Surrogate-model predictions

Crystal & Theory & Remark & Work of separation [J/m²] \\
\hline
B2 LiTl(110)/tetragonal TaO$_{2}$(100) junction & ML-estimated r2SCAN+rVV10 & - & 0.95 \\
orthorhombic Nb$_{5}$B$_{6}$(010)/tetragonal CoSn$_{2}$(101) junction & ML-estimated r2SCAN+rVV10 & - & 3.33 \\
R-3m Ti5Al2C3(0001) on Pm-3m TiIr3(111) & ML-estimated r2SCAN+rVV10 & - & 5.47 \\
Pt(111)–olivine-structured BeAl$_{2}$O$_{4}$(101) interface & ML-estimated r2SCAN+rVV10 & this method failed a lab check: a work of adhesion's change between two substrates & 1.43 \\
body-centered cubic Mo(100)/t-ZrO$_{2}$(101) junction & ML-estimated r2SCAN+rVV10 & this method failed a lab check: work of separation & 2.37 \\
I-42m Zr3GeO8(001) on R-3m Sr3P2O8(01-12) & ML-estimated r2SCAN+rVV10 & - & 0.97 \\
P-3m1 Ac2O3(0001) on Fm-3m RbBr(100) & ML-estimated r2SCAN+rVV10 & - & 0.38 \\
cubic LaRu$_{2}$(111)/cubic RbBr(110) junction & ML-estimated r2SCAN+rVV10 & this method failed a lab check: work of separation & 0.55 \\
Pnma PtGe(011) on Fm-3m Al(100) & ML-estimated r2SCAN+rVV10 & - & 2.14 \\
tetragonal Hf$_{3}$Ge$_{2}$(111)/hexagonal Co(0001) junction & ML-estimated r2SCAN+rVV10 & - & 3.59 \\
antifluorite K$_{2}$Te(111)/cubic BAs(111)B junction & ML-estimated r2SCAN+rVV10 & - & 0.38 \\
tetragonal WB(001)/tetragonal BaHI(001) junction & ML-estimated r2SCAN+rVV10 & this method failed a lab check: work of separation & 0.33 \\
TiO$_{2}$(112) (I4$_{1}$/amd)/orthorhombic HfGeTe$_{4}$(010) junction & ML-estimated r2SCAN+rVV10 & - & 0.22 \\
Fd-3m HfMo2(111) on P-31m Ta2N(0001) & ML-estimated r2SCAN+rVV10 & - & 6.75 \\
F-43m BN(111)A on P21/m TiS3(001) & ML-estimated r2SCAN+rVV10 & - & 0.39 \\
C49 HfGe$_{2}$(001)/cubic RuAl(111) junction & ML-estimated r2SCAN+rVV10 & - & 4.09 \\